Approximate values from a learned model (not simulated directly):

With ML-r2SCAN meta-GGA, we obtain for CoNiSi2 in P2_1 a spin polarization ratio at the Fermi energy (absolute value) of 7.5 %.